Predictions of a model fitted to DFT for possibly hypothetical materials:

[ML-r2SCAN+rVV10] Zr₃Al₃C₅(0001) [P6₃/mmc]/WC(101̄1) [P6̄m2], coincidence cell 4 (remark: this method failed a lab check): interfacial work of separation = 3.70 J/m^2
[ML-r2SCAN+rVV10] InAs(110) [F4̄3m]/Pb₂ZrTiO₆(110) [I4mm] [perovskite (100)] (remark: this method failed a lab check): interfacial work of separation = 0.63 J/m^2
[ML-r2SCAN+rVV10] WTe₂(001) [Pmn2₁]/AlInN₂(010) [Pmc2₁] [wurtzite (10-10)] (remark: this method failed a lab check): interfacial work of separation = 0.54 J/m^2
[ML-r2SCAN+rVV10] Th(111) [Fm3̄m]/WSe₂(0001) [P6₃/mmc] (remark: this method failed a lab check): interfacial work of separation = 1.03 J/m^2